Surrogate-model predictions

ML-estimated r²SCAN+rVV10 run on Na(110)/Cu2O(111) (remark: this method failed a lab check: a work of adhesion's change between two substrates) finished: work of separation = 1.2 J/m²
ML-estimated r²SCAN+rVV10 run on α-W(110) grown on orthorhombic Ag2SiO3(011) (remark: this method failed a lab check: work of separation) finished: work of separation = 2.7 J/m²